Approximate values: calculated results with some random noise added.

The short answer is that the approximate DFT (r2SCAN) W_sep (unrelaxed) for a film of crystalline NbYC2 on amorphous Al2O3, with 4.5 interfacial O atoms per nm² (remark: a learned potential made the glass) is 2.54 J m-2.
The approximate r2SCAN with hybrid band edges value of the barrier height for electrons going from the semiconductor to the insulator for amorphous Sc0.8Al0.2O1.5 on Si (remark: a learned potential made the glass; this method failed its lab check) is about 1.62 eV.
The approximate DFT (r2SCAN) result for the metastable (+4/+3) charge transition level above the VBM of a complex of an oxygen vacancy defect and nitrogen replacing oxygen in hexagonal lanthana (remark: a level of N_O–v_O may be missing) is about 0.86 eV.
The approximate DFT (r2SCAN) data give the upper-bound migration barrier for 3D percolation for interstitial tungsten (W_i) diffusion in ordered ferroelectric Hf0.5Zr0.5O2 (q=+2) as 3.94 eV.
If approximate r2SCAN+rVV10 is used for a Co (0001) contact to monolayer WS2, the resulting Wad (unrelaxed) is 0.96 J m-2.
The approximate DFT (r2SCAN) result for the (0 0 1) in-plane migration barrier of interstitial antimony (Sb_i) diffusion in rhombohedral lithium tantalate (q=+5) is 4.0 eV.
If you need the (+2/0) charge transition level above the VBM for a complex of strontium replacing hafnium and lutetium replacing hafnium in m-hafnia (remark: the host may rearrange around Lu_Hf–Sr_Hf(+2); the host may rearrange around Lu_Hf–Sr_Hf(0)), approximate DFT (r2SCAN) gives -0.67 eV.
Estimated lowest energy found at a separation of 5.08 Å relative to the nearest-neighbor pair (charge state -2) for a complex of a sulfur vacancy defect and titanium replacing molybdenum in 2H-molybdenum disulphide (approximate DFT (r2SCAN)): 0.25 eV.
[approximate r2SCAN+rVV10 with HSE06 band edges] The barrier height for holes going from the film to the substrate for the rhombohedral Al2O3 (01-12)/MgTa2O6 (101) interface is -1.27 eV.
With exchange and correlation described by approximate hybrid DFT (HSE06), the (-1/-3) charge transition level above the VBM for a complex of lanthanum replacing hafnium and calcium replacing hafnium in baddeleyite-type hafnia (remark: the host may rearrange around Ca_Hf–La_Hf(-1)) is about 1.8 eV.
If you need the formation energy ΔEf per vacancy for the cobalt–vacancy pair moving on the niobium sublattice in bcc niobium metal, approximate DFT (r2SCAN) gives 2.90 eV.
For reference, the approximate HSE06+SOC barrier height for holes going from the first layer to the second layer for an InAs/InAlSb (In content 18.75%) heterostructure (substrate: GaSb(001)) is -0.33 eV.
Next is Ta migration by the vacancy mechanism in Al (Fm-3m, fcc, on Al's site, paired with a vacancy of Al), where approximate DFT (r2SCAN) puts the formation energy ΔEf per vacancy at 0.75 eV.
In approximate r2SCAN+rVV10 with HSE06 band edges, the Schottky barrier height for electrons associated with a LaRh2 (100)/Sb2S3 (100) Schottky contact (remark: this method failed a lab check: a barrier's change between two metals on one substrate) is about 0.34 eV.
Entry for Li_i at the Ge/Si0.25Ge0.75(001) heterointerface (incorporated dose: 1.59x10^14 at/cm2) (remark: the alloy is an ordered stand-in): approximate hybrid DFT (HSE06) E(impurity at interface) − E(impurity in bulk Ge) = about 0.0 eV.
The predicted association energy ((N_O–H_i)^+6 from N_O^+5 + H_i^+1, positive = bound) for a complex of hydrogen in an interstitial position and nitrogen replacing oxygen in monoclinic hafnia (remark: the host may rearrange around N_O–H_i(+6); N_O–H_i(+6) may not be converged; N_O(+5) may not be converged), using approximate DFT (r2SCAN), is about -0.72 eV.
